Learned estimates of DFT results for known or invented materials (not calculations):

formula & space group & case & functional & remark & result \\
\hline
Yb/AlSb (110) metal-semiconductor junction & - & - & ML-r²SCAN & - & specific interfacial energy -1.8 J/m2 \\
P42/mnm MoO2(101) on Pbca ZnAs(010), fit 2 & - & - & ML-r2SCAN+rVV10 & this method failed a lab check & ideal work of separation (W$_{sep}$) 1.0 J/m2 \\
BaAg5K4 & Immm & - & ML-r2SCAN+rVV10 & - & Drude plasma energy ħΩ_p 3.0 eV \\
orthorhombic ZrTe$_5$ (010)/SrCu$_2$S$_2$ (001) (Pnma) contact & - & - & ML-r2SCAN+rVV10 with HSE06 band edges & this method failed a lab check & n-type Schottky barrier height 1.5 eV \\
AuSn$_3$Tl$_2$ & P-3m1 & - & ML-r²SCAN & - & ΔH$_f$ 0.0 eV/atom \\
Sn3Ru on amorphous ZrO2 & - & - & ML-r²SCAN & a learned potential made the glass; this method failed a lab check & Φ$_m$,eff 4.3 eV \\
monolayer phosphorene on PdTe2 & - & - & ML-r2SCAN+rVV10 & - & unrelaxed work of adhesion 0.3 J/m2 \\
Nd$_3$O$_{16}$OsSm$_4$Sr$_3$ & P2$_1$/m & - & ML-r²SCAN & - & m$_h$* 10 m₀ \\
TiS on 4H-SiC(0001) & - & - & ML-r2SCAN with HSE06 band edges & this method failed a lab check & n-type Schottky barrier height 0.6 eV \\
MoN$_2$Y (001) surface & P4/nmm & - & ML-r²SCAN & - & E$_{surf}$ 1.2 J/m2 \\
BaZnSnSe4 & Pnnm & at 300 K & ML-r2SCAN+rVV10 & - & lattice thermal conductivity without isotope scattering 1.4 W/m-K \\
Sr2CaLaTe4 & P2/m & - & ML-r2SCAN+rVV10 & - & ΔH$_f$ -1.9 eV/atom \\
BaSc2O(BO3)2 & R32 & Zr on Sc's site & ML-HSE & further charges may be stable & trap level E$_t$ − E$_v$ (+/0) 5.1 eV \\
InGeI3 & R3c & - & ML-r2SCAN+rVV10 & - & m$_e$* 0.5 m₀ \\
TiPt3 on Cd2SeTe(110) & - & - & ML-r²SCAN & - & specific interfacial energy 1.0 J/m2 \\
Zn0.6875Cd0.3125Se/Zn0.5625Cd0.4375Se0.75Te0.25 on ZnSe(110) & - & - & ML-HSE06 + SOC & this method failed a lab check & valence band offset (Zn$_{0.6875}$Cd$_{0.3125}$Se relative to Zn$_{0.5625}$Cd$_{0.4375}$Se$_{0.75}$Te$_{0.25}$) -0.5 eV \\